Estimated by a model fitted to DFT

With surrogate r²SCAN+rVV10, we obtain for Cmcm Nb2B3(010) on I4/mmm MoSi2(001) a work of separation W_sep of 4.67 J/m^2.
With surrogate r²SCAN+rVV10, we obtain for tetragonal titanium aluminide (101)/hexagonal tungsten carbide (10-10) a work of separation W_sep of 4.68 J/m^2.
With surrogate r²SCAN+rVV10, we obtain for tetragonal hafnium dihydride (112)/cubic hafnium carbide (100) a work of separation W_sep of 2.95 J/m^2.
Calculations on tetragonal TaMoN(001)/MAX-phase Ti2GaN(0001) with surrogate r²SCAN+rVV10 yield a work of separation W_sep of 3.38 J/m^2.
With surrogate r²SCAN+rVV10, we obtain for cubic LaZn(111)/cubic magnesium germanide (111) (remark: this method failed a lab check: work of separation) a work of separation W_sep of 1.39 J/m^2.
Calculations on platinum(111) on a Sr-terminated strontium hafnate (010) (orthorhombic perovskite type) substrate with surrogate r²SCAN+rVV10 (remark: this method failed a lab check: a work of adhesion's change between two substrates) yield a work of separation W_sep of 1.18 J/m^2.
Calculations on tetragonal iron platinum (001)/orthorhombic thorium disulfide (100) with surrogate r²SCAN+rVV10 (remark: this method failed a lab check: work of separation) yield a work of separation W_sep of 2.73 J/m^2.
With surrogate r²SCAN+rVV10, we obtain for tetragonal Nb3B2(100)/orthorhombic BaPdS2(110) (remark: this method failed a lab check: work of separation) a work of separation W_sep of 2.37 J/m^2.
Calculations on molybdenum(110) on a nickel germanide (210) (MnP type) substrate with surrogate r²SCAN+rVV10 (remark: this method has passed no lab check, and failed one on pairs that react) yield a work of separation W_sep of 3.47 J/m^2.
Calculations on tetragonal Si3Ge(112) [diamond structure (110)]/tetragonal zinc fluoride (110) with surrogate r²SCAN+rVV10 yield a work of separation W_sep of 1.2 J/m^2.
With surrogate r²SCAN+rVV10, we obtain for orthorhombic nickel monosilicide (001)/bcc lithium(111) a work of separation W_sep of 2.48 J/m^2.
With surrogate r²SCAN+rVV10, we obtain for osmium(0001) on a B-terminated molybdenum diboride (0001) (rhombohedral molybdenum diboride type) substrate (remark: this method has passed no lab check, and failed one on pairs that react) a work of separation W_sep of 4.18 J/m^2.
With surrogate r²SCAN+rVV10, we obtain for fluorite-type PtIn2(111)/rhombohedral nickel subsulfide (21-31) a work of separation W_sep of 1.06 J/m^2.
With surrogate r²SCAN+rVV10, we obtain for silver(111) on a N-terminated Ti3AlN(001) (antiperovskite type) substrate (remark: this method has passed no lab check, and failed one on pairs that react) a work of separation W_sep of 1.96 J/m^2.
With surrogate r²SCAN+rVV10, we obtain for hexagonal titanium(10-10)/tetragonal Ag2BaGeS4(001) (remark: this method failed a lab check: work of separation) a work of separation W_sep of 2.97 J/m^2.
Calculations on Fm-3m RbH(100) on P63/mmc BN(0001) with surrogate r²SCAN+rVV10 yield a work of separation W_sep of 0.26 J/m^2.
Calculations on P6/mmm ScB2(11-20) on P-421m BaS3(100) with surrogate r²SCAN+rVV10 (remark: this method failed a lab check: work of separation) yield a work of separation W_sep of 2.56 J/m^2.
With surrogate r²SCAN+rVV10, we obtain for Fm-3m TaN(100) on Cmcm HfSi2(010) a work of separation W_sep of 2.7 J/m^2.
With surrogate r²SCAN+rVV10, we obtain for P63/mmc Ti2AlN(0001) on Immm LiC(112) (remark: this method failed a lab check: work of separation) a work of separation W_sep of 2.85 J/m^2.
With surrogate r²SCAN+rVV10, we obtain for cubic iron(110)/tetragonal CoPt(101) a work of separation W_sep of 4.68 J/m^2.
Calculations on cerium(111) on a diniobium carbide (01−12) (anti-CdI2 type) substrate with surrogate r²SCAN+rVV10 (remark: this method has passed no lab check, and failed one on pairs that react) yield a work of separation W_sep of 2.92 J/m^2.
Calculations on Fm-3m Ir(111) on P4/nmm SnO(001) with surrogate r²SCAN+rVV10 (remark: this method failed a lab check: work of separation) yield a work of separation W_sep of 2.06 J/m^2.
Calculations on β-CdUO4(010)/hexagonal cadmium sulfide (11-20) with surrogate r²SCAN+rVV10 yield a work of separation W_sep of 0.48 J/m^2.
Calculations on hexagonal tantalum disilicide (10-10)/tetragonal pentamolybdenum trisilicide (110) with surrogate r²SCAN+rVV10 yield a work of separation W_sep of 4.17 J/m^2.